Estimated by a model fitted to DFT

Q: What does surrogate r2SCAN+rVV10 give for an Al(111)/RuB2(110) stack (remark: this method has passed no lab check, and failed one on pairs that react)?
A: The work of separation is 2.83 J/m².

Q: What does surrogate r2SCAN+rVV10 give for NbSe3(001)/Mo3Si(110)?
A: The work of separation is 2.8 J/m².

Task: estimate the surrogate r2SCAN+rVV10 result for Im-3m Ta(110) on Pm-3m Sc3InN(111).
Answer: work of separation 3.8 J/m²

Task: estimate the surrogate r2SCAN+rVV10 result for Ag(001) on MoC(10−10) (tungsten carbide structure) (remark: this method has passed no lab check, and failed one on pairs that react).
Answer: work of separation 2.56 J/m²

Q: What does surrogate r2SCAN+rVV10 give for a Ga(010)/BaO-terminated BaSnO3(001) stack (remark: this method failed a lab check: a work of adhesion's change between two substrates)?
A: The work of separation is 0.93 J/m².

Task: estimate the surrogate r2SCAN+rVV10 result for Fm-3m NdTe(100) on P4mm BaTiO3(100) (remark: this method failed a lab check: work of separation).
Answer: work of separation 1.38 J/m²

Task: estimate the surrogate r2SCAN+rVV10 result for RhSi(100)/CdZnTe2(100) [zincblende (110)] (remark: this method failed a lab check: work of separation).
Answer: work of separation 0.89 J/m²

Task: estimate the surrogate r2SCAN+rVV10 result for TiAl(001)/NiSi2(110).
Answer: work of separation 4.07 J/m²

Q: What does surrogate r2SCAN+rVV10 give for an Ir(001)/Li2O(110) stack (remark: this method failed a lab check: a work of adhesion's change between two substrates)?
A: The work of separation is 1.72 J/m².

Task: estimate the surrogate r2SCAN+rVV10 result for MnF2(100)/SiO2(001) (P41212).
Answer: work of separation 1.55 J/m²

Task: estimate the surrogate r2SCAN+rVV10 result for P63/mmc Ho(0001) on Fm-3m KCl(100) (remark: this method failed a lab check: work of separation).
Answer: work of separation 0.39 J/m²

Q: What does surrogate r2SCAN+rVV10 give for FeCo(110)/MgCu2(110)?
A: The work of separation is 3.3 J/m².